Estimated by a model fitted to DFT

MgO, interstitial Cl atoms in charge state -1, rock-salt by surrogate HSE06 → kinetic barrier to long-range diffusion 1.42 eV
α-Al2O3, Sr(Al) diffusing via V(Al) with charge -4 by ML-r2SCAN → migration enthalpy 2.68 eV
monoclinic HfO2, interstitial Fe atom in the +3 charge state by ML-estimated r2SCAN → activation energy for migration 3.34 eV
WSe2, B_i in the +1 charge state, bulk 2H by ML-estimated HSE06 → energy barrier for diffusion (excluding formation) 1.16 eV
ZrO2 in P21/c, Cr migration by the interstitial mechanism, monoclinic, charge +6 by ML-predicted HSE06 → hopping barrier for long-range diffusion 2.06 eV